Li vacancy (V(Li)) diffusion in LiB4 (space group Pnma) (path: the easiest) was studied in ML-r2SCAN on a learned potential's paths, where its activation energy for migration equals 0.55 eV. Within ML-HSE06 on a learned potential's paths, Hf vacancy (V(Hf)) diffusion in AuScHfO5 (space group P21) (ion charge: 2, path: the easiest) is found to have an activation energy for migration of 2.69 eV. Se migration by the vacancy mechanism in BaSe (space group Fm-3m) (charge: -2, path: the easiest) was studied in ML-r2SCAN+rVV10 on a learned potential's paths, where its activation energy for migration equals 1.60 eV. Sr vacancy (V(Sr)) diffusion in SrWO4 (strontium tungstate) (space group I41/a) (ion charge: 2, path: the easiest) was studied in ML-HSE06 on a learned potential's paths, where its activation energy for migration equals 1.76 eV. Within ML-r2SCAN on a learned potential's paths, migration of the Ge interstitial in CoNiGe4 (space group P4/mmm) (path: the easiest) is found to have an activation energy for migration of 0.40 eV. Within ML-r2SCAN on a learned potential's paths, W migration by the interstitial mechanism in W4SiTe8 (space group F-43m) (path: the easiest) is found to have an activation energy for migration of 1.09 eV. Migration of the S interstitial in Ba2HfS4 (space group I4/mmm) (path: the easiest) was studied in ML-HSE06 on a learned potential's paths, where its activation energy for migration equals 0.50 eV. Within ML-r2SCAN on a learned potential's paths, O migration by the vacancy mechanism in Co2O3 (space group R-3c) (charge: -2, path: the easiest) is found to have an activation energy for migration of 2.40 eV. U migration by the interstitial mechanism in KUWO6 (space group Imma) (charge: 3, path: the easiest) was studied in ML-HSE06 on a learned potential's paths, where its activation energy for migration equals 1.98 eV. Migration of the Ag interstitial in AgZnGaS3 (space group Cm) (ion charge: 1, path: the easiest) was studied in ML-HSE06 on a learned potential's paths, where its activation energy for migration equals 0.08 eV. Pd migration by the interstitial mechanism in PdTa4O11 (space group P6322) (charge: 2, path: the easiest) was studied in ML-r2SCAN on a learned potential's paths, where its activation energy for migration equals 1.09 eV. La migration by the vacancy mechanism in LaTiO3 (space group Pnma) (charge: 3, path: the easiest) was studied in ML-r2SCAN+U on a learned potential's paths, where its activation energy for migration equals 2.72 eV.